Properties predicted by machine learning for known or invented materials (not calculations).

Crystal & Space group & System & Method & Remark & Result \\
\hline
triclinic Be$_{2}$ZnCu$_{3}$Hg$_{3}$Br$_{15}$ & P-1, no. 2 & - & ML-HSE & - & estimated band gap E$_{g}$ 2.14 eV \\
orthorhombic Gd$_{2}$SiO$_{5}$ (gadolinium orthosilicate) & Pmmm, no. 47 & - & ML-r²SCAN & - & E$_{form}$ -3.51 eV per atom \\
monoclinic Ta$_{2}$O$_{3}$ & C2/c, no. 15 & - & ML-HSE & - & estimated band gap E$_{g}$ 0.00 eV \\
TaPt9Cu2 & P4/mmm & - & ML-r²SCAN & - & Drude plasma energy ħΩ_p 4.25 eV \\
a-Hf$_{0.8}$Sc$_{0.2}$O$_{1.38}$N$_{0.35}$/Ga$_{2}$AsP gate stack & - & - & ML-r2SCAN with hybrid band edges & a learned potential made the glass; this method failed a lab check & CBO (Hf$_{0.8}$Sc$_{0.2}$O$_{1.38}$N$_{0.35}$ minus Ga$_{2}$AsP) 1.22 eV \\
tetragonal HgSb$_{2}$ & I4$_{1}$/amd, no. 141 & - & ML-r2SCAN+rVV10 & - & elastic shear modulus 16.1 GPa \\
stack with a mixed oxide of calcium (50%) and zirconium (50%) between amorphous SiO$_{2}$ and amorphous HfO$_{2}$ & - & - & ML-r²SCAN & a learned potential made the glass; this method failed a lab check; the HfO2 is largely crystalline & V$_{t}$ shift -0.494 V \\
melt-quenched amorphous Ge–Sb–Te–Se (32 at.% Ge, 19 at.% Sb, 31 at.% Te and 18 at.% Se) & - & - & an ML model of a learned potential & - & specific mass 5.39 g/cm³ \\
β-(Al$_{x}$Ga$_{1-x}$)$_{2}$O$_{3}$ (x = 0.25)/β-Al$_{1.25}$In$_{0.25}$Ga$_{0.5}$O$_{3}$ heterostructure on a (001) β-Ga$_{2}$O$_{3}$ substrate & - & - & an ML model of a dielectric-dependent hybrid+SOC & this method failed a lab check & barrier height for electrons going from β-Al$_{0.5}$Ga$_{1.5}$O$_{3}$ to β-Al$_{1.25}$In$_{0.25}$Ga$_{0.5}$O$_{3}$ 0.28 eV \\
amorphous Nb53B47 oxide & - & - & ML-r2SCAN+rVV10 & a learned potential made the glass & formation energy per atom -2.69 eV per atom \\
cubic Al$_{4}$SbAs$_{3}$ & P-43m, no. 215 & Sc$_{\mathrm{Al}}$ center, defect formation energy minimized over growth conditions & ML-r2SCAN+rVV10 with HSE06 band edges & further charges may be stable & defect formation energy at mid-gap 1.58 eV \\
Pt$_{3}$Sn(111) on Hf-terminated SrHfO$_{3}$(101) (orthorhombic perovskite structure) & - & - & ML-r2SCAN+rVV10 & this method failed a lab check & work of separation W$_{sep}$ 1.37 J m-2 \\
monoclinic La$_{2}$NiS & C2/m, no. 12 & - & ML-r2SCAN+rVV10 & - & E$_{form}$ -1.28 eV per atom \\
monoclinic BiCuO$_{2}$ & P2$_{1}$/m, no. 11 & at a temperature of 300 K & ML-r2SCAN+rVV10 & - & lattice thermal conductivity without isotope scattering 5.6 W/m·K \\
La4SnTe3 & I4/mmm & - & ML-r²SCAN & - & bulk modulus K 56 GPa \\
stack with a mixed oxide of holmium (75%) and vanadium (25%) between amorphous SiO$_{2}$ and amorphous HfO$_{2}$ & - & - & ML-r²SCAN & a learned potential made the glass; this method failed a lab check; the HfO2 is largely crystalline & V$_{t}$ shift -0.262 V \\